Surrogate-model predictions

R$\bar{3}$m KNdS$_{2}$(10$\bar{1}$1) deposited on Fm$\bar{3}$m NaCl(100) by estimated r2SCAN+rVV10 -> work of separation 0.27 J/m²
P2$_{1}$2$_{1}$2 Pd$_{7}$Se$_{4}$(010) deposited on Fm$\bar{3}$m Li$_{2}$S(111) by estimated r2SCAN+rVV10 (remark: this method failed a lab check: work of separation) -> work of separation 0.89 J/m²
Al(001) coating on TiB(210) by estimated r2SCAN+rVV10 (remark: this method has passed no lab check, and failed one on pairs that react) -> work of separation 3.26 J/m²
Fm$\bar{3}$m Al(110) deposited on I4$_{1}$/amd YPO$_{4}$(110) by estimated r2SCAN+rVV10 (remark: this method failed a lab check: work of separation) -> work of separation 0.76 J/m²
Im$\bar{3}$m Nb(110) deposited on Fm$\bar{3}$m HoS(100) by estimated r2SCAN+rVV10 -> work of separation 2.22 J/m²
I4/mmm NbGa3(101) on I4/mcm Zr2Ni(211) by estimated r2SCAN+rVV10 -> work of separation 3.6 J/m²
P4mm BaTiO$_{3}$(100) deposited on P$\bar{4}$3m Cu$_{3}$TaS$_{4}$(100) by estimated r2SCAN+rVV10 -> work of separation 1.07 J/m²
Ba(110) coating on V$_{2}$C(111) by estimated r2SCAN+rVV10 (remark: this method has passed no lab check, and failed one on pairs that react) -> work of separation 1.85 J/m²